Estimates for ideal, clean interfaces

* cubic HgPo(110)/cubic LaMg2(111): ML-estimated r2SCAN+rVV10 work of separation 2.5 J/m²
* F-43m CuI(100) on Pnma YF3(010): ML-estimated r2SCAN+rVV10 work of separation 0.2 J/m²
* R3m GeTe(11-20) on Pm-3m SrZrO3(100): ML-estimated r2SCAN+rVV10 work of separation 0.6 J/m²
* hexagonal TaGe2(10-10)/tetragonal Pa(110): ML-estimated r2SCAN+rVV10 work of separation 3.4 J/m²
* YTaO4(−111) (M′-fergusonite type) covered by Pd(111): ML-estimated r2SCAN+rVV10 (remark: this method failed a lab check: a work of adhesion's change between two substrates) work of separation 1.1 J/m²
* hexagonal ThNi2(10-10)/tetragonal Ba2Nb5O9(001): ML-estimated r2SCAN+rVV10 work of separation 1.8 J/m²
* Pm-3m TiTc(110) on Fm-3m LaN(100): ML-estimated r2SCAN+rVV10 (remark: this method failed a lab check: work of separation) work of separation 2.1 J/m²
* R-3m Al4C3(0001) on P-3m1 Rb2PtC2(10-10): ML-estimated r2SCAN+rVV10 work of separation 0.3 J/m²
* P63/mmc Ti2GaC(0001) on P63/mmc Dy(0001): ML-estimated r2SCAN+rVV10 work of separation 3.1 J/m²
* 4H SiC(10-10) on Pnma Li3PO4(100): ML-estimated r2SCAN+rVV10 work of separation 1.2 J/m²
* cubic Sc3InN(100)/tetragonal Nb3Si(100): ML-estimated r2SCAN+rVV10 work of separation 2.9 J/m²
* tetragonal MoSi2(001)/cubic TiN(100): ML-estimated r2SCAN+rVV10 work of separation 1.6 J/m²
* cubic YAg(100)/cubic Li2S(111): ML-estimated r2SCAN+rVV10 (remark: this method failed a lab check: work of separation) work of separation 0.8 J/m²
* rhombohedral PdCoO2(0001)/rhombohedral Al2O3(0001): ML-estimated r2SCAN+rVV10 (remark: this method failed a lab check: work of separation) work of separation 2.4 J/m²
* Pnma NiGe(001) on P213 PdGa(100): ML-estimated r2SCAN+rVV10 work of separation 2.2 J/m²
* cubic Pt(110)/hexagonal LiPd(10-10): ML-estimated r2SCAN+rVV10 work of separation 3.9 J/m²
* cubic C(111)/monoclinic Ca3V2O8(100): ML-estimated r2SCAN+rVV10 work of separation 1.1 J/m²
* orthorhombic HfSi(110)/orthorhombic Sr2PdO3(001): ML-estimated r2SCAN+rVV10 (remark: this method failed a lab check: work of separation) work of separation 1.5 J/m²
* Fm-3m Ag(111) on Pm-3m HfIr3(111): ML-estimated r2SCAN+rVV10 work of separation 3.3 J/m²
* cubic CsBr(110)/orthorhombic Rh2O3(001): ML-estimated r2SCAN+rVV10 work of separation 0.9 J/m²
* Pm-3m LaSn3(111) on P63/mmc Zr(10-11): ML-estimated r2SCAN+rVV10 work of separation 2.8 J/m²
* rhombohedral SrSn2As2(0001)/hexagonal Ti2GaC(0001): ML-estimated r2SCAN+rVV10 work of separation 2 J/m²
* monoclinic La2Si2O7(001)/orthorhombic BiInO3(100): ML-estimated r2SCAN+rVV10 work of separation 1.5 J/m²
* R-3m TlBiTe2(0001) on F-43m AlP(111)A: ML-estimated r2SCAN+rVV10 work of separation 0.3 J/m²
* Pm-3m MgAu(111) on I4122 CdAs2(100): ML-estimated r2SCAN+rVV10 (remark: this method failed a lab check: work of separation) work of separation 1.4 J/m²
* orthorhombic SrY2O4(100)/rhombohedral NaLuS2(0001): ML-estimated r2SCAN+rVV10 work of separation 0.8 J/m²
* orthorhombic PdGe(101)/rhombohedral RbTmO2(10-11): ML-estimated r2SCAN+rVV10 (remark: this method failed a lab check: work of separation) work of separation 0.6 J/m²
* cubic TbMg(100)/monoclinic Hf2Te(001): ML-estimated r2SCAN+rVV10 work of separation 1.9 J/m²
* cubic Ir(110)/hexagonal CuI(10-10): ML-estimated r2SCAN+rVV10 (remark: this method failed a lab check: work of separation) work of separation 2.3 J/m²
* cubic K2SnCl6(100)/tetragonal BaS3(001): ML-estimated r2SCAN+rVV10 work of separation 0.3 J/m²
* Ti-terminated Ti5Si3(10−11) (Mn5Si3 type) covered by Nb(110): ML-estimated r2SCAN+rVV10 (remark: this method has passed no lab check, and failed one on pairs that react) work of separation 4 J/m²
* rhombohedral Bi2Te2Se(0001)/orthorhombic SrV2O6(100): ML-estimated r2SCAN+rVV10 work of separation 0.2 J/m²